A machine-learned model estimated all of the following values to approximate the stated functional; they are not calculations or measurements. Some random noise has been added.

Entry for the Zr interstitial trapped by the Bi4V cluster in silicon: ML-HSE06 neutral-interstitial binding energy = 0.7 eV.
ML-HSE06 puts the total binding energy (neutral cluster relative to all its separate neutral parts, positive if bound) for a vacancy decorated with one Al and two P on adjacent substitutional sites in Ge at 3.6 eV.
The ML-HSE06 data give the full dissociation energy (cost of separating the cluster into a vacancy and individual dopants, all neutral) for the vacancy-centred Ga2Te2V cluster in silicon as 8.15 eV.
The incremental binding energy (separate cluster and interstitial minus the combined complex, all neutral) for Ag at an interstitial site bound to the dopant-decorated vacancy Bi3V in silicon, according to ML-HSE06, is about 2.03 eV.
With exchange and correlation described by ML-HSE06, the pair binding strength (energy by which the neutral pair lies below its separate neutral constituents) for the 1NN complex of N substituting for Si with a single Mo interstitial in silicon is 2.0 eV.
System: the 1NN complex of a single Cr atom replacing Si with Ba occupying one Si site in SiGe, ordered as zinc blende (the real alloy is random); functional: ML-HSE06; binding energy (separated minus paired, all defects neutral): about 1.30 eV.
In the case of an interstitial N atom added to a dopant-vacancy complex of composition B2V in Ge (Fd-3m), the interstitial detachment energy (cost of moving the added interstitial far from the cluster, all species neutral) from ML-HSE06 is 3.34 eV.
For a complex of one vacancy and two C and two Bi on adjoining lattice sites in Si (Fd-3m), we find the ML-HSE06 full dissociation energy (cost of separating the cluster into a vacancy and individual dopants, all neutral) to be 5.0 eV.
Our ML-HSE06 estimate of the binding energy (cost of moving the two defects far apart, all species neutral) for an interstitial Hf atom adjacent to substitutional Cr on the Ge site in SiGe is 2.6 eV.
[ML-HSE06] The pair dissociation energy (energy needed to split the neutral pair into isolated neutral defects) for one Na atom in place of a host Ge atom immediately neighbouring the B_Ge substitutional defect in SiGe is 0.9 eV.
With exchange and correlation described by ML-HSE06, the interstitial binding energy (relative to the existing neutral cluster and a distant neutral interstitial, positive if bound) for the complex formed when the Na_i defect joins the vacancy-dopant cluster Ge3V in silicon is 2.5 eV.
For Ba at a site normally held by Si and a substitutional Ba atom on neighbouring sites in Si, the pair binding energy (energy of the isolated neutral defects minus that of the neutral pair) expected from ML-HSE06 is about 2.3 eV.
The cluster binding energy (isolated neutral vacancy and dopants minus the neutral cluster) that ML-HSE06 assigns to the vacancy-centred In4V cluster in Si is about 6.9 eV.
System: the defect in germanium made by adding the Ag interstitial to a cluster of two N substituted next to a vacancy; functional: ML-HSE06; attachment energy (one extra neutral interstitial joining a neutral cluster, positive if bound): about 3.58 eV.
The ML-HSE06 data give the incremental interstitial binding energy for the Sc interstitial added to a single S2V defect in Si (remark: all defects neutral) as 2.78 eV.
With ML-HSE06, the pair binding strength (energy by which the neutral pair lies below its separate neutral constituents) for substitutional Cu and Pt on a host lattice site side by side in germanium is about 0.0 eV.
